These calculated values have been blurred a little, so none is exact

{"formula": "wurtzite AlN", "case": "Ga substituting for Al as a nearest neighbour of the Si_Al substitutional defect", "xc": "approximate HSE06", "binding energy with the Fermi level at the valence band's top [eV]": -0.09}
{"formula": "ZrO2", "sg": "P21/c", "case": "interstitial Cl atoms, q = +1, monoclinic", "xc": "approximate r2SCAN", "remark": "The r2SCAN search in 96 sites also met a path whose top is at only about 1.2 eV", "migration enthalpy (within the (1 0 0) plane) [eV]": 1.88}
{"formula": "polar orthorhombic HfO2", "case": "La substituting for Hf directly beside one C atom in place of a host O atom", "xc": "approximate HSE06", "ε(-2/-3) measured down from the conduction band edge [eV]": 2.02}
{"formula": "diamond cubic Si", "sg": "Fd-3m", "case": "complex of a Bi atom occupying a Si site and an extra, interstitial Si atom", "xc": "approximate HSE06", "binding energy (positive if they attract) (Bi_Si(+1) + Si_i(0) → Bi_Si–Si_i(+1)) [eV]": 0.42}
{"formula": "4H-SiC", "case": "complex of interstitial O and Al at a site normally held by Si at nearest-neighbour separation", "xc": "approximate HSE06", "transition level below conduction band (+1/0) [eV]": 3.49}
{"formula": "alpha-Al2O3", "sg": "R-3c", "case": "extra H atom between lattice sites next to an empty O lattice site", "xc": "approximate HSE06", "binding energy (positive if they attract) (Fermi level at the conduction band's bottom) [eV]": 0.32}
{"formula": "Hf0.5Zr0.5O2 in hafnia's polar orthorhombic form, with Hf and Zr in alternate (001) planes", "case": "nearest-neighbor pair of Ta on the Hf site and Al substituting for Zr", "xc": "approximate HSE06", "remark": "some electrons of Al_Zr–Ta_Hf(-3) may be the host's own; some electrons of Al_Zr–Ta_Hf(-4) may be the host's own", "-3/-4 level, VBM-referenced [eV]": 5.65}
{"formula": "fluorite CaF2", "case": "complex of oxygen substituting for fluorine and yttrium substituting for calcium", "xc": "approximate HSE06", "+1/0 transition level relative to the CBM (downward) [eV]": 6.59}